According to ML-r2SCAN meta-GGA, the crystalline WZr/amorphous Al₂O₃ interface, interfacial oxygen 4.5 nm⁻² (remark: a learned potential made the glass) has an unrelaxed work of separation of 2.86 J/m2.
According to ML-r2SCAN meta-GGA, BeCu on amorphous ZrO2 (remark: a learned potential made the glass) has an unrelaxed work of separation of 2.64 J/m2.
At the ML-r2SCAN meta-GGA level, the crystalline WZrC₂/amorphous Al₂O₃ interface (remark: a learned potential made the glass) shows an unrelaxed work of separation of 1.44 J/m2.
At the ML-r2SCAN meta-GGA level, the RuZr/amorphous HfSiO₄ interface (remark: a learned potential made the glass) shows an unrelaxed work of separation of 2.27 J/m2.
At the ML-r2SCAN meta-GGA level, the NbY/amorphous ZrO₂ interface (remark: a learned potential made the glass) shows an unrelaxed work of separation of 4.21 J/m2.
According to ML-r2SCAN meta-GGA, the Ba₃Zr/amorphous HfSiO₄ interface (remark: a learned potential made the glass) has an unrelaxed work of separation of 2.65 J/m2.
According to ML-r2SCAN meta-GGA, the TcPt/amorphous HfO₂ interface (remark: a learned potential made the glass) has an unrelaxed work of separation of 2.16 J/m2.
At the ML-r2SCAN meta-GGA level, crystalline Nb3ZrRe4 on amorphous HfO2 with 2 O/nm² between them (remark: a learned potential made the glass) shows an unrelaxed work of separation of 3.49 J/m2.
At the ML-r2SCAN meta-GGA level, the largely disordered AlCu/amorphous Al₂O₃ interface, interfacial oxygen 7 nm⁻² (remark: a learned potential made the glass) shows an unrelaxed work of separation of 3.55 J/m2.
According to ML-r2SCAN meta-GGA, crystalline Zr3TiN4 on amorphous Al2O3 with 2 O/nm² between them (remark: a learned potential made the glass) has an unrelaxed work of separation of 3.33 J/m2.
According to ML-r2SCAN meta-GGA, the Bi₃Tl/amorphous SiO₂ interface (remark: a learned potential made the glass) has an unrelaxed work of separation of 0.09 J/m2.
At the ML-r2SCAN meta-GGA level, the TiW/amorphous ZrO₂ interface, interfacial oxygen 4.5 nm⁻² (remark: a learned potential made the glass) shows an unrelaxed work of separation of 4.03 J/m2.
At the ML-r2SCAN meta-GGA level, the crystalline Hf₃ScN₄/amorphous Al₂O₃ interface (remark: a learned potential made the glass) shows an unrelaxed work of separation of 1.21 J/m2.
At the ML-r2SCAN meta-GGA level, the crystalline RuTi/amorphous ZrO₂ interface, interfacial oxygen 2 nm⁻² (remark: a learned potential made the glass) shows an unrelaxed work of separation of 4.11 J/m2.
According to ML-r2SCAN meta-GGA, the Ti₃Sb/amorphous ZrO₂ interface, interfacial oxygen 2 nm⁻² (remark: a learned potential made the glass) has an unrelaxed work of separation of 3.49 J/m2.
At the ML-r2SCAN meta-GGA level, the crystalline RuV/amorphous Al₂O₃ interface, interfacial oxygen 7 nm⁻² (remark: a learned potential made the glass) shows an unrelaxed work of separation of 2.03 J/m2.